# Machine-learning estimates for real and hypothetical materials (not simulated directly)

When SrAg$_3$GaSe$_4$ (space group Pnma) is calculated with ML-r2SCAN with spin–orbit coupling, the bandgap (r2SCAN, SOC included) is 0.9 eV. When Rb$_2$BaNpO$_5$ (space group Immm) is calculated with ML-r2SCAN meta-GGA, the energy distance to the next-lowest conduction band with the same spin orientation is 0.0 eV.